Estimates for ideal, clean interfaces

According to ML-r2SCAN+rVV10, Ta₂B(001) (I4/mcm) grown on AuI(001) (P4₂/ncm) (remark: this method failed a lab check: work of separation) has a work of separation of 1.44 J/m². According to ML-r2SCAN+rVV10, Gd₃BiO₃(100) (C2/m) grown on CuSbS₂(001) (Pnma) has a work of separation of 0.98 J/m². At the ML-r2SCAN+rVV10 level, P42/mnm MoO2(100) on Pnnm Zr2Se(100) shows a work of separation of 1.54 J/m². According to ML-r2SCAN+rVV10, Ir₂Si(010) (Pnma) grown on LaZn(110) (Pm3̄m) has a work of separation of 3.58 J/m². At the ML-r2SCAN+rVV10 level, Cu₂ZnSnSe₄(100) (I4̄) grown on CoCr₂O₄(100) (Fd3̄m) shows a work of separation of 1.3 J/m². According to ML-r2SCAN+rVV10, TaIr₃(100) (Pm3̄m) grown on BeS(100) (F4̄3m) (remark: this method failed a lab check: work of separation) has a work of separation of 2.08 J/m². At the ML-r2SCAN+rVV10 level, I4/mcm Hf2Ge(211) on Cmcm ScSi(010) shows a work of separation of 2.8 J/m². According to ML-r2SCAN+rVV10, PrOCl(001) (P4/nmm) grown on La₂O₂Te(101) (I4/mmm) has a work of separation of 0.32 J/m². At the ML-r2SCAN+rVV10 level, ZrH₂(101) (I4/mmm) grown on Zr₅Te₆(101̄0) (P3̄m1) shows a work of separation of 1.24 J/m². According to ML-r2SCAN+rVV10, Pt₂Si₃(101̄0) (P6₃/mmc) grown on CaUO₄(011̄2) (R3̄m) (remark: this method failed a lab check: work of separation) has a work of separation of 2.05 J/m². According to ML-r2SCAN+rVV10, P4/mmm TiAl(001) on P43212 Cu2S(101) (remark: this method failed a lab check: work of separation) has a work of separation of 4.02 J/m². According to ML-r2SCAN+rVV10, Li₂ZrF₆(101̄0) (P3̄1m) grown on HgCdTe₂(100) (P4̄m2) [zincblende (110)] has a work of separation of 0.21 J/m².